At the ML-r²SCAN+rVV10 level, a cubic SrS(100)/hexagonal BeO(11-20) junction (remark: this method failed a lab check) shows a W_sep of 0.46 J/m².